Learned estimates of DFT results for real and hypothetical materials

wurtzite-derived Zn3MoN4
functional: ML-r2SCAN
arithmetic mean of the phonon frequencies: 370 1/cm

Ba1 Ga2 Hf2 N8 Zn4 in P2/c, no. 13
functional: ML-HSE06
predicted SOC-corrected band gap: 2.88 eV

amorphous Al2O3-Ta2O5-ZrO2 (molar ratio 34.4:29.5:36.1)
functional: ML-r2SCAN+rVV10
remark: a learned potential made the glass
average coordination number of the cations: 5.43

Ag2 Mg6 V2 Zn17 in P4/mmm, no. 123
functional: ML-r2SCAN
volume-normalised absorption cross-section of a small spherical particle in water over 400–700 nm: 9.2 μm²/μm³